Crystal & Space group & Case & Functional & Remark & ε(0/-) − E$_v$ [eV] \\
\hline
MgWN$_2$ & P6$_3$/mmc & Mg vacancy (VMg) & ML-hybrid DFT (HSE06) & further charges may be stable & 0.01 \\